Approximate values: calculated results with some random noise added.

In the case of a C–Sc defect pair (C_N–Sc_Al) in wurtzite aluminium nitride (P63mc), the metastable transition level above valence band (+2/+1) from approximate DFT (r2SCAN) is about -0.32 eV.
If you need the metastable transition level above valence band (+1/0) for a H–N defect pair (H_i–N_i) in monoclinic hafnium(IV) oxide (P21/c) (remark: H_i–N_i can rearrange into a lower defect), approximate DFT (r2SCAN) gives about 1.64 eV.
In approximate hybrid DFT (HSE06), the metastable transition level above valence band (-1/-2) associated with Ti vacancy in rutile TiO2 (P42/mnm) (remark: sensitive to the host's soft mode) is 1.05 eV.
The approximate DFT (r2SCAN) prediction for the metastable transition level above valence band (-1/-2) of a La–N defect pair (La_Zr–N_O) in ordered Hf0.5Zr0.5O2 (Pc, ordered alloy structure) is about 2.02 eV.
Evaluating the metastable transition level above valence band (+2/+1) for a N–Ta defect pair (N_O–Ta_Sn) in rutile tin(IV) oxide with approximate hybrid DFT (HSE06) gives 0.31 eV.
The approximate hybrid DFT (HSE06) value of the metastable transition level above valence band (+2/+1) for a Ta–H defect pair (Ta_Zr–H_i) in monoclinic zirconium(IV) oxide is about 4.57 eV.
We consider a La–W defect pair (La_Hf–W_Hf) in ordered Hf0.5Zr0.5O2 (Pc, ordered alloy structure) (remark: some electrons of La_Hf–W_Hf(-4) may be the host's own), for which the approximate hybrid DFT (HSE06) metastable transition level above valence band (-3/-4) is about 4.90 eV.
According to approximate DFT (r2SCAN), the metastable transition level above valence band (+6/+5) for a C–C defect pair (C_O–C_O) in ordered Hf0.5Zr0.5O2 (Pc, ordered alloy structure) (remark: the host may rearrange around C_O–C_O(+6); C_O–C_O(+6) may not be converged; a level of C_O–C_O may be missing) equals 2.13 eV.
Based on approximate DFT (r2SCAN), the metastable transition level above valence band (-1/-2) for a Be–H defect pair (Be_B–H_i) in zinc-blende boron nitride is estimated at 4.39 eV.
According to approximate hybrid DFT (HSE06), the metastable transition level above valence band (+2/+1) for a Cl–Ge defect pair (Cl_O–Ge_Ga) in monoclinic gallium sesquioxide equals 4.16 eV.
System: an Al–N defect pair (Al_Ge–N_Ge) in α-germanium; functional: approximate DFT (r2SCAN); metastable transition level above valence band (-1/-2): 0.43 eV.
